Approximate values from a learned model for real and hypothetical materials.

Q: What does ML-r²SCAN+rVV10 with HSE06 band edges give for Re (0001) on top of α-silicon nitride-structured Si₃N₄ (10−10)?
A: The electron Schottky barrier is 3.9 eV.

Q: What does ML-r²SCAN+rVV10 with HSE06 band edges give for Ta (110) on top of corundum-structured In₂O₃ (11−20)?
A: The electron Schottky barrier is -0.7 eV.

Task: estimate the ML-r²SCAN+rVV10 with HSE06 band edges result for Hf(0001) on Sr-ended SrHfO3(101) (orthorhombic perovskite structure).
Answer: electron Schottky barrier 1.3 eV

Q: What does ML-r²SCAN+rVV10 with HSE06 band edges give for Au (111) on top of Mg-terminated KMgF₃ (001)?
A: The electron Schottky barrier is 5.5 eV.

Task: estimate the ML-r²SCAN+rVV10 with HSE06 band edges result for Al(111) on LaInO3(100) (orthorhombic perovskite structure).
Answer: electron Schottky barrier 0.9 eV

Task: estimate the ML-r²SCAN+rVV10 with HSE06 band edges result for Pt (111) on top of PbF₂ (110).
Answer: electron Schottky barrier 3.3 eV

Task: estimate the ML-r²SCAN+rVV10 with HSE06 band edges result for K (110) on top of Cu₂O (111).
Answer: electron Schottky barrier 0.4 eV

Q: What does ML-r²SCAN+rVV10 with HSE06 band edges give for Cd (0001) on top of SrHfO₃ (001)?
A: The electron Schottky barrier is 2.0 eV.

Task: estimate the ML-r²SCAN+rVV10 with HSE06 band edges result for Pt (111) on top of Mg-terminated KMgF₃ (001).
Answer: electron Schottky barrier 5.7 eV

Q: What does ML-r²SCAN+rVV10 with HSE06 band edges give for TiAl (101) on top of LaInO₃ (001)?
A: The electron Schottky barrier is 0.7 eV.

Task: estimate the ML-r²SCAN+rVV10 with HSE06 band edges result for Ti (0001) on top of NaF (001).
Answer: electron Schottky barrier 1.8 eV

Q: What does ML-r²SCAN+rVV10 with HSE06 band edges give for Ir (111) on top of BaSO₄ (001)?
A: The electron Schottky barrier is 4.8 eV.